crystal, symmetry, method, result
Sr2Mg12Ag5, R-3m, ML-r²SCAN, DOS at the Fermi level 0.454 per eV per atom
KIrGa2, P-62m, ML-r2SCAN+rVV10, elastic modulus (E) 51 GPa